Machine-learning estimates, not calculations

cubic NbO(100) with a hexagonal MgB2(10-11) overlayer | estimated r2SCAN+rVV10 | interfacial work of separation: 3.5 J m-2